Estimates, from a fitted model

For each compound: ML-estimated average atomic volume [Å³ per atom]; ML-estimated Debye temperature [K]; ML-estimated temperature of fusion [K]
Eu3As2Se8, 26.2 188 1123
GaHg, 20.9 107 313
WY3O7, 13.03 464 2279
Sr3TeS6, 25.8 251 1199
HgPrKO3, 17.98 238 1384
Na2SnSeO6, 12.00 448 1218
Re23B6, 12.58 384 2701
K2SiSeS2, 28.0 206 907
monoclinic Br7CsNb3Se (No. 14), 27.9 156 1017
Tb6NiO2, 21.3 240 1650
cubic Os2AgO6 (No. 227), 12.10 342 1494
BGaH10N2, 9.52 308 369
ZnPd3, 14.46 285 1489
CaNaGaF6, 13.34 394 1208
Sn10K7Br7F26, 20.6 184 571
GaSO3F, 13.43 316 682